According to ML-r2SCAN with HSE06 band edges, Mg₂La deposited on Si(111) (remark: this method failed a lab check) has a hole barrier of 0.79 eV.
At the ML-r2SCAN + SOC level, Li4HfGeF12 [P21] shows a valence spin splitting coefficient α of 0.0784 eV Å.
At the ML-DFT (r2SCAN) level, Rb5Cu2Ge [P-43m] shows a bulk over shear modulus of 2.24.
At the ML-DFT (r2SCAN) level, Hf₄Nb₈Cr₄Sn₂B₉N₉ [P1̄] shows a lowest plasma frequency of 0.96 eV.
According to ML-DFT (r2SCAN), SrMgAl₂Ga₂ [P3̄m1] has an elastic constant (C13) of 27 GPa.
According to ML-r2SCAN+U shifted to the HSE06 gap, Ba4Ce2Co2Bi2O13 [P21/c] has an onset of direct absorption at 1 per μm of 2.73 eV.
According to ML-DFT (r2SCAN), Ca₃Al₂Si₂P₂ [C2] has a universal anisotropy index of 0.45.
At the ML-DFT (r2SCAN) level, La4C2F5 [Immm] shows an elastic constant (C11) of 133 GPa.
At the ML-DFT (r2SCAN) level, AuGaO₂ [R3̄m] (evaluated at temperature T = 300 K) shows a lattice thermal conductivity (c) of 30.6 W/(m K).
According to ML-DFT (r2SCAN), CaY₇FeSi₁₆Ir₇ [Pmn2₁] has a mean interband ε2 from 800 to 2500 nm of 28.6.
At the ML-r2SCAN + SOC level, Ba3O2At2 [C2/m] shows a valence spin splitting coefficient α of 0.0000 eV Å.
At the ML-r2SCAN+rVV10 with HSE06 band edges level, a chlorine dopant on a selenium site in BSe [R3̄m] (remark: further charges may be stable) shows a transition level below conduction band (+1/0) of 1.34 eV.